According to ML-HSE06 + spin-orbit coupling, the Ge$_{0.96875}$Si$_{0.03125}$/Si$_{0.21875}$Ge$_{0.6875}$Sn$_{0.09375}$ heterojunction (substrate: GaAs(001)) (remark: this method failed a lab check) has a ΔE$_v$ (first layer relative to the second layer) of -0.04 eV. At the ML-HSE06 + spin-orbit coupling level, the In$_{0.25}$Al$_{0.1875}$Ga$_{0.5625}$As/AlAs heterojunction (substrate: InAs$_{0.5}$Sb$_{0.5}$(001)) (remark: this method failed a lab check) shows a ΔE$_v$ (first layer relative to the second layer) of 0.32 eV. At the ML-HSE06 + spin-orbit coupling level, the AlP$_{0.4375}$As$_{0.5625}$/Si$_{0.8125}$Ge$_{0.125}$Sn$_{0.0625}$ heterojunction (substrate: Si$_{0.71875}$Ge$_{0.28125}$(110)) (remark: this method failed a lab check) shows a ΔE$_v$ (first layer relative to the second layer) of -0.78 eV. At the ML-HSE06 + spin-orbit coupling level, the In$_{0.25}$Al$_{0.75}$As$_{0.375}$Sb$_{0.625}$/Ga$_{0.5}$In$_{0.5}$P heterojunction (substrate: InP(001)) (remark: this method failed a lab check) shows a ΔE$_v$ (first layer relative to the second layer) of 0.59 eV. At the ML-HSE06 + spin-orbit coupling level, GaAs0.5Sb0.5/InP on In0.375Al0.625As(001) (remark: this method failed a lab check) shows a ΔE$_v$ (first layer relative to the second layer) of 0.84 eV. According to ML-HSE06 + spin-orbit coupling, Si0.53125Ge0.46875/AlAs on GaAs(001) (remark: this method failed a lab check) has a ΔE$_v$ (first layer relative to the second layer) of 0.80 eV. According to ML-HSE06 + spin-orbit coupling, the AlSb/Al$_{0.1875}$In$_{0.8125}$As heterojunction (substrate: AlAs$_{0.125}$Sb$_{0.875}$(110)) (remark: this method failed a lab check) has a ΔE$_v$ (first layer relative to the second layer) of 0.30 eV. At the ML-HSE06 + spin-orbit coupling level, the InSb$_{0.1875}$As$_{0.8125}$/AlSb$_{0.5625}$As$_{0.4375}$ heterojunction (substrate: InP(001)) (remark: this method failed a lab check) shows a ΔE$_v$ (first layer relative to the second layer) of 0.37 eV. According to ML-HSE06 + spin-orbit coupling, the CdSe/In$_{0.75}$Al$_{0.25}$As$_{0.125}$P$_{0.875}$ heterojunction (substrate: GaAs(001)) (remark: this method failed a lab check) has a ΔE$_v$ (first layer relative to the second layer) of -0.17 eV. At the ML-HSE06 + spin-orbit coupling level, the Al$_{0.6875}$In$_{0.3125}$N/Zn$_{0.875}$Mg$_{0.125}$O heterojunction (substrate: GaN(10$\bar{1}$0)) (remark: this method failed a lab check) shows a ΔE$_v$ (first layer relative to the second layer) of -0.06 eV. At the ML-HSE06 + spin-orbit coupling level, InP/InAs0.5P0.5 on GaP(110) (remark: this method failed a lab check) shows a ΔE$_v$ (first layer relative to the second layer) of -0.36 eV. At the ML-HSE06 + spin-orbit coupling level, GaAs/Al0.75Ga0.25As0.375P0.625 on GaAs(110) (remark: this method failed a lab check) shows a ΔE$_v$ (first layer relative to the second layer) of 0.63 eV. According to ML-HSE06 + spin-orbit coupling, AlAs0.5P0.5/In0.5Ga0.5P on GaAs(001) (remark: this method failed a lab check) has a ΔE$_v$ (first layer relative to the second layer) of -0.25 eV. According to ML-HSE06 + spin-orbit coupling, the Ga$_{0.875}$In$_{0.125}$Sb/InAs heterojunction (substrate: InAs(001)) (remark: this method failed a lab check) has a ΔE$_v$ (first layer relative to the second layer) of 0.66 eV. At the ML-HSE06 + spin-orbit coupling level, the Ge/ZnSe$_{0.875}$S$_{0.125}$ heterojunction (substrate: Si$_{0.5}$Ge$_{0.5}$(001)) (remark: this method failed a lab check) shows a ΔE$_v$ (first layer relative to the second layer) of 1.56 eV. According to ML-HSE06 + spin-orbit coupling, the In$_{0.3125}$Al$_{0.6875}$As$_{0.6875}$Sb$_{0.3125}$/Ga$_{0.5}$Al$_{0.5}$As heterojunction (substrate: Al$_{0.1875}$Ga$_{0.8125}$Sb(110)) (remark: this method failed a lab check) has a ΔE$_v$ (first layer relative to the second layer) of 0.03 eV.